Machine-learning estimates, not calculations

crystal & method & work of separation [J/m²] \\
\hline
rhombohedral RbTbSe2(0001)/rhombohedral Ge4As2Te7(0001) interface & ML-r2SCAN+rVV10 & 0.28 \\
cubic AlP(110)/cubic KMgF3(100) interface & ML-r2SCAN+rVV10 & 0.61 \\